Estimates, from a fitted model

Columns: ML-estimated band gap [electron volts]; ML-estimated enthalpy of formation ΔH_f [eV/atom]
Bi2TeSe4S2 0.79, -0.21
MnSiNO4 3.54, -1.9
Cs2Cd0.99Hg0.01Ge3Se8 2.27, -0.71
CuAu4I6 1.74, -0.10
Li2Pb2Hg3S8 1.70, -0.51
RbYTiO4 (space group P4/nmm) 3.91, -3.3
Sb0.57Bi0.43SBr 1.96, -0.53
BaLi2Ge0.01Sn0.99Se4 2.20, -1.3
Si2H7Y3Se 2.08, -0.75
TlAlS2 2.74, -1.0
Rb2Ga2SeS3 3.20, -1.2
La6S4N3Cl 2.33, -2.3
Ba8Ga2IrO14 0.92, -2.6
Tc2Ag3P9 0.82, -0.27
CaBi3Mo2NO12 2.89, -1.7
Pd0.99Hg0.01Se2 (space group C2/c) 0.56, -0.27